A fitted model's guesses for possibly hypothetical materials

[ML-r²SCAN+rVV10] ZnO-Ta₂O₅-GeO₂ glass (molar ratio 79.6:10.5:9.9) (remark: a learned potential made the glass): modulus of elasticity in tension = 91 GPa
[ML-r²SCAN+rVV10] Al₂O₃-TiO₂-CaO glass (molar ratio 25.8:49.1:25.2) (remark: a learned potential made the glass): modulus of elasticity in tension = 111 GPa
[ML-r²SCAN+rVV10] amorphous Ti52Mg48 oxynitride with 39% N (remark: a learned potential made the glass): modulus of elasticity in tension = 139 GPa
[ML-r²SCAN+rVV10] amorphous Ta76Mg24 oxynitride with 49% N (remark: a learned potential made the glass): modulus of elasticity in tension = 138 GPa
[ML-r²SCAN+rVV10] HfO₀.₈₆N₀.₇₆ glass (remark: a learned potential made the glass): modulus of elasticity in tension = 166 GPa
[ML-r²SCAN+rVV10] amorphous Si90Y10 oxynitride with 6% N (remark: a learned potential made the glass): modulus of elasticity in tension = 77 GPa
[ML-r²SCAN+rVV10] melt-quenched amorphous HfMgBaOxNy (Hf:Mg:Ba = 84:11:5, O:N = 30:70) (remark: a learned potential made the glass): modulus of elasticity in tension = 149 GPa
[ML-r²SCAN] non-crystalline Fe₈₂B₁₂Si₆ (remark: a learned potential made the glass; the modulus is about 15% above a fully relaxed glass's): modulus of elasticity in tension = 160 GPa
[ML-r²SCAN] non-crystalline Mn₇₇Hf₁₃Zr₁₀ (remark: a learned potential made the glass; the modulus is about 15% above a fully relaxed glass's): modulus of elasticity in tension = 91 GPa
[ML-r²SCAN+rVV10] amorphous Al49Zn27In24 oxide (remark: a learned potential made the glass): modulus of elasticity in tension = 118 GPa
[ML-r²SCAN+rVV10] Ta₂O₅-La₂O₃ glass (molar ratio 55:45) (remark: a learned potential made the glass): modulus of elasticity in tension = 85 GPa
[ML-r²SCAN+rVV10] amorphous Hf31Ga29Zn27Mg13 oxide (remark: a learned potential made the glass): modulus of elasticity in tension = 117 GPa
[ML-r²SCAN] non-crystalline Mo₄₉Hf₃₈Ti₁₃ (remark: a learned potential made the glass; the modulus is about 15% above a fully relaxed glass's): modulus of elasticity in tension = 106 GPa
[ML-r²SCAN] non-crystalline Zr₄₅Ni₃₂Ta₂₃ (remark: a learned potential made the glass; the modulus is about 15% above a fully relaxed glass's): modulus of elasticity in tension = 89 GPa
[ML-r²SCAN] non-crystalline Fe₇₃Ni₁₉Y₈ (remark: a learned potential made the glass; the modulus is about 15% above a fully relaxed glass's): modulus of elasticity in tension = 120 GPa
[ML-r²SCAN] non-crystalline Fe₆₆Si₁₈Al₁₆ (remark: a learned potential made the glass; the modulus is about 15% above a fully relaxed glass's): modulus of elasticity in tension = 153 GPa
[ML-r²SCAN] non-crystalline Co₅₆P₂₆B₁₃Fe₅ (remark: a learned potential made the glass; the modulus is about 15% above a fully relaxed glass's): modulus of elasticity in tension = 178 GPa
[ML-r²SCAN+rVV10] O₃₅H₃₂Si₂₆N₇ glass (mass density 2.142 g cm⁻³) (remark: a learned potential made the glass): modulus of elasticity in tension = 64 GPa
[ML-r²SCAN+rVV10] Ge₀.₈₇Nb₀.₁₃O₁.₁N₀.₆₄ glass (remark: a learned potential made the glass): modulus of elasticity in tension = 87 GPa
[ML-r²SCAN+rVV10] TiO₂-ZnO glass (molar ratio 56:44) (remark: a learned potential made the glass): modulus of elasticity in tension = 110 GPa
[ML-r²SCAN+rVV10] In₀.₄₉Sn₀.₂₇Zn₀.₂₄O₁.₅₁₅ glass (remark: a learned potential made the glass): modulus of elasticity in tension = 111 GPa
[ML-r²SCAN+rVV10] amorphous Ti59H41 at 1.716 g/cm³ (remark: a learned potential made the glass): modulus of elasticity in tension = 97 GPa
[ML-r²SCAN] amorphous Fe69Ba22Co9 (remark: a learned potential made the glass; the modulus is about 15% above a fully relaxed glass's): modulus of elasticity in tension = 47.0 GPa
[ML-r²SCAN+rVV10] amorphous B75H25 at 1.858 g/cm³ (remark: a learned potential made the glass): modulus of elasticity in tension = 182 GPa